Approximate values from a learned model for real and hypothetical materials.

ML-r2SCAN gives the Y-Co-Al compound Y2Co2Al (C2/c, monoclinic) a D(E_F) of 0.627 per eV per atom.
ML-r2SCAN gives Pt4SiP (P4/mcc) a D(E_F) of 0.319 per eV per atom.